Estimates only: a machine-learned model predicted what each named method would give, and no value below is a calculation or measurement. Some random noise has been added.

The surrogate r2SCAN+rVV10 functional places the relaxed film-substrate work of separation for Pt(111) bonded to ZrO2(001) (tetragonal zirconia structure) with P at a dose of 9.0e14 cm^-2 in between (remark: this method failed a lab check: a work of adhesion's change between two substrates) at 0.5 J/m².
Next is SnO containing a single Bi atom replacing Sn and interstitial C as nearest neighbours, where surrogate HSE06 puts the neutral binding energy (referenced to the two isolated neutral defects, positive if pairing is favoured) at 0.38 eV.
The surrogate HSE06 pairing energy (isolated neutral defects minus neutral pair, positive if bound) for the N interstitial and Se on the As sublattice side by side in zinc-blende GaAs is 1.3 eV.
The surrogate r2SCAN number for the interface segregation energy (referenced to the dopant inside the semiconductor, negative if the best interface site attracts it) of Mg on a host lattice site sitting between the Pt film and the Si(111) surface (remark: an idealized interface) is -4.8 eV.
This section concerns a layer of Ag(111) on a substrate of γ-LiAlO2-type LiAlO2(100) with H at 1/3 monolayer coverage sandwiched between them (remark: not checked against measurements), whose relaxed separation work in surrogate r2SCAN is 0.1 J/m2.
The entry for the Au(001)-on-TiSi(110) (FeB structure) interface carrying Cl at 13.5 atoms per nm² (remark: this method has passed no lab check, and failed one on pairs that react) records the surrogate r2SCAN+rVV10 interfacial work of separation as 0.71 J/m².
